Estimates from a network trained on simulations for real and hypothetical materials.

crystal & symmetry & method & figure of merit ρ$_{0λ}$ [×10⁻¹⁶ Ω m²] \\
\hline
orthorhombic YMg$_{7}$Ag$_{5}$ & P2$_{1}$2$_{1}$2$_{1}$, #19 & ML-r2SCAN & 17.5 \\
rhombohedral Y$_{2}$Rh$_{15}$Co$_{2}$ & R$\bar{3}$m, #166 & ML-r2SCAN & 12.5 \\
monoclinic Zr$_{3}$CuGe$_{3}$ & C2/m, #12 & ML-r2SCAN & 25.5 \\
tetragonal La$_{4}$Cu$_{21}$Si$_{4}$Sn$_{8}$Pt$_{2}$ & P$\bar{4}$m2, #115 & ML-r2SCAN & 22.2 \\
orthorhombic NaVB$_{4}$ & Pbam, #55 & ML-r2SCAN & 39.7 \\
monoclinic Y$_{6}$SnSi$_{2}$Te$_{3}$ & C2/m, #12 & ML-r2SCAN+rVV10 & 81 \\
Sc5Mg2Rh2Cu & P4/mbm & ML-r2SCAN & 19.9 \\
Ca2Pd4Cu3Bi & P-4m2 & ML-r2SCAN & 19.3 \\
orthorhombic Mg$_{49}$Zr$_{14}$Al$_{5}$ZnRh$_{7}$ & Imm2, #44 & ML-r2SCAN & 31.8 \\
orthorhombic Sc$_{2}$IrPtIn$_{4}$ & Amm2, #38 & ML-r2SCAN & 16.8 \\
orthorhombic ZnFe$_{3}$Co$_{3}$NiRh & Immm, #71 & ML-r2SCAN & 10.6 \\
orthorhombic Sc$_{4}$GaSnC$_{2}$ & Amm2, #38 & ML-r2SCAN & 21.5 \\
tetragonal Sc$_{2}$V$_{7}$Zn$_{4}$NiPt$_{18}$ & P4mm, #99 & ML-r2SCAN & 20.0 \\
tetragonal Zr$_{5}$Al$_{2}$Sn & I4/mcm, #140 & ML-r2SCAN & 25.4 \\
cubic Sr$_{3}$PdP$_{4}$ & F$\bar{4}$3m, #216 & ML-r2SCAN & 68 \\
Mg8OMo4S3 & R-3m & ML-r2SCAN & 32.2 \\
triclinic Au$_{13}$Sn$_{2}$ & P$\bar{1}$, #2 & ML-r2SCAN & 14.0 \\
orthorhombic Ce$_{6}$P$_{17}$Pd$_{3}$Ru$_{3}$ & Cmcm, #63 & ML-r2SCAN & 58.5 \\
Y2AgGa9 & P4/mmm & ML-r2SCAN & 15.7 \\
monoclinic YHfTa$_{2}$Ge$_{2}$ & C2/m, #12 & ML-r2SCAN & 23.5 \\
Fe12ZnB5 & Immm & ML-r2SCAN & 17.1 \\
Sc2Mn2Fe15 & R-3m & ML-r2SCAN & 16.9 \\
tetragonal Y$_{5}$NiPt$_{4}$ & P4/mmm, #123 & ML-r2SCAN & 10.0 \\
cubic Ti$_{6}$PdIn & Pm$\bar{3}$, #200 & ML-r2SCAN & 18.8 \\
hexagonal AgWCu$_{6}$ & P$\bar{6}$m2, #187 & ML-r2SCAN & 13.3 \\
tetragonal CaCuGe$_{3}$ & I4mm, #107 & ML-r2SCAN & 16.7 \\
Mg4NiRh & I422 & ML-r2SCAN & 14.3 \\
monoclinic MoBe$_{6}$Ge & C2/m, #12 & ML-r2SCAN & 23.0 \\
rhombohedral Mn$_{2}$AlO & R3m, #160 & ML-r2SCAN & 22.7 \\
RhMn6Co5 & Cmmm & ML-r2SCAN & 13.8 \\
Zr6SnB4Rh7 & P4/mmm & ML-r2SCAN & 21.9 \\
monoclinic Nb$_{3}$PtGe$_{4}$ & Pm, #6 & ML-r2SCAN & 24.7 \\